Surrogate-model predictions

compound & functional & remark & work of separation [J/m²] \\
\hline
P-6m2 WC(10-10) on I4/mmm Ba4As2O(001) & ML-estimated r2SCAN+rVV10 & this method failed a lab check: work of separation & 1.2 \\
PtIn$_{2}$(111) [Fm$\bar{3}$m]/In(001) [I4/mmm] & ML-estimated r2SCAN+rVV10 & - & 1.28 \\
La$_{2}$O$_{2}$S(0001) [P$\bar{3}$m1]/Ba$_{2}$CaWO$_{6}$(101) [I4/m] & ML-estimated r2SCAN+rVV10 & - & 0.92 \\
C2/m CuAl(10-1) on P63/mmc Hf(0001) & ML-estimated r2SCAN+rVV10 & - & 3.41 \\
P63/mmc Mg(0001) on I4/mcm Mo5Si3(101) & ML-estimated r2SCAN+rVV10 & - & 2.33 \\
Ni$_{3}$S$_{2}$(10$\bar{1}$1) [R32]/Mo$_{2}$B(211) [I4/mcm] & ML-estimated r2SCAN+rVV10 & - & 3.05 \\
P4/mmm BaNb4O6(001) on Fm-3m LiCl(100) & ML-estimated r2SCAN+rVV10 & this method failed a lab check: work of separation & 0.62 \\
Nb$_{21}$S$_{8}$(100) [I4/m]/V$_{3}$Ge(100) [Pm$\bar{3}$n] & ML-estimated r2SCAN+rVV10 & - & 3.75 \\
CdTe(110) [F$\bar{4}$3m]/In$_{4}$Te$_{3}$(010) [Pnnm] & ML-estimated r2SCAN+rVV10 & - & 0.3 \\
Pm-3m Ni3Si(111) on P6/mmm YGa2(0001) & ML-estimated r2SCAN+rVV10 & - & 3.31 \\
Pm-3n Mo3Si(110) on Cmcm Al2TiO5(010) & ML-estimated r2SCAN+rVV10 & this method failed a lab check: work of separation & 1.83 \\
Mg$_{2}$Si(110) [Fm$\bar{3}$m]/BiTaO$_{4}$(010) [Pnna] & ML-estimated r2SCAN+rVV10 & - & 0.86 \\
Pm-3m BaSnO3(110) on Pbcm CaNb2O4(100) & ML-estimated r2SCAN+rVV10 & - & 1.86 \\
Im-3m K(100) on R-3m MoB2(10-14) & ML-estimated r2SCAN+rVV10 & - & 1.31 \\
ZrTe$_{2}$(0001) [P$\bar{3}$m1]/W(111) [Im$\bar{3}$m] & ML-estimated r2SCAN+rVV10 & - & 1.79 \\
Pt(111) [Fm$\bar{3}$m]/YSi$_{2}$(001) [I4$_{1}$/amd] & ML-estimated r2SCAN+rVV10 & - & 4.05 \\
RbNdS$_{2}$(10$\bar{1}$4) [R$\bar{3}$m]/RbSmSe$_{2}$(10$\bar{1}$4) [R$\bar{3}$m] & ML-estimated r2SCAN+rVV10 & - & 0.89 \\
V(110) on TaN-ended Ta2N(11−21) (ε-Fe2N structure) & ML-estimated r2SCAN+rVV10 & this method has passed no lab check, and failed one on pairs that react & 4.62 \\
CuAlTe$_{2}$(110) [I$\bar{4}$2d]/ZnSb(010) [Pbca] & ML-estimated r2SCAN+rVV10 & - & 0.57 \\
HfSi(210) [Pnma]/CaSb$_{2}$O$_{6}$(10$\bar{1}$2) [P$\bar{3}$1m] & ML-estimated r2SCAN+rVV10 & this method failed a lab check: work of separation & 2.6 \\
Fm-3m Rh2P(100) on Fd-3m MgCu2(100) & ML-estimated r2SCAN+rVV10 & - & 3.45 \\
Au(111) [Fm$\bar{3}$m]/CaCl$_{2}$(100) [Pnnm] & ML-estimated r2SCAN+rVV10 & this method failed a lab check: work of separation & 0.33 \\
Fd-3m ZrW2(100) on R-3m Sb(0001) & ML-estimated r2SCAN+rVV10 & - & 2.82 \\
Fm-3m Co2MnSi(111) on I4/mmm HfH2(112) & ML-estimated r2SCAN+rVV10 & - & 3.53 \\
C2/m Ni3Sn4(001) on Pm-3m NiAl(110) & ML-estimated r2SCAN+rVV10 & - & 2.2 \\
In(101) [I4/mmm]/CuSe$_{2}$(101) [Pnnm] & ML-estimated r2SCAN+rVV10 & - & 0.87 \\
AuSn$_{4}$(110) [Ccce]/NiAl(110) [Pm$\bar{3}$m] & ML-estimated r2SCAN+rVV10 & - & 1.86 \\
Nb$_{5}$Si$_{3}$(100) [I4/mcm]/Al(111) [Fm$\bar{3}$m] & ML-estimated r2SCAN+rVV10 & - & 3.51 \\
Cmcm LaRh(111) on Fm-3m Pt(110) & ML-estimated r2SCAN+rVV10 & - & 4.23 \\
Mo$_{3}$B$_{2}$(110) [P4/mbm]/MgO(100) [Fm$\bar{3}$m] & ML-estimated r2SCAN+rVV10 & this method failed a lab check: work of separation & 1.32 \\
TiB$_{2}$(0001) [P6/mmm]/Sr$_{2}$NI(0001) [R$\bar{3}$m] & ML-estimated r2SCAN+rVV10 & this method failed a lab check: work of separation & 0.94 \\
LaCu$_{2}$(10$\bar{1}$1) [P6/mmm]/YSe(100) [Fm$\bar{3}$m] & ML-estimated r2SCAN+rVV10 & - & 1.27 \\